Estimates, from a fitted model

For each compound: ML-estimated bandgap [eV]; ML-estimated thermal conductivity [W/(m K)]; ML-estimated bulk modulus [gigapascals]; ML-estimated melting point [kelvins]; ML-estimated volume per atom V₀ [Å^3]
K$_{3}$Se$_{2}$ is 1.4, 1.1, 22, 1028, 32.5
AgSbSe3 is 0.9, 0.49, 39, 756, 24.6
La$_{4}$BrCl$_{3}$Te$_{4}$ is 1.8, 1.0, 54, 1461, 29.0
CdFe$_{0.4}$Ga$_{1.6}$O$_{4}$ is 2.8, 4.8, 180, 1687, 11.54
Sn$_{3}$CrO$_{6}$ is 2.1, 3.5, 53, 1301, 14.74
Ag$_{5}$SeNO$_{4}$ (#129) is 1.9, 0.68, 53, 793, 15.04
Cs$_{2}$SnIBr$_{4.9}$Cl$_{0.1}$ (#225) is 2.3, 0.44, 11, 789, 37.5
ordered Sn$_{0.75}$Ge$_{0.25}$Te is 0.34, 1.1, 34, 860, 30.8
Li$_{0.95}$ZnAg$_{0.05}$Sb is 0.9, 2.7, 44, 1035, 20.8
Cs$_{2}$SeBr$_{4}$I$_{2}$ is 1.8, 0.42, 13, 739, 37.4
Ni0.97Sc0.03Se is 0.23, 8, 100, 1292, 15.88
CsTl$_{0.756}$Na$_{0.084}$Cl$_{3}$ is 2.7, 0.50, 15, 693, 31.8
InLuO$_{3}$ is 3.7, 12, 170, 2395, 13.58
Cs3Sb0.51Bi1.49Cl9 is 2.9, 0.30, 14, 928, 33.4
Na3P5H24O26 is 7.2, 1.1, 28, 547, 9.61
SO is 3.5, 4.3, 9, 289, 19.49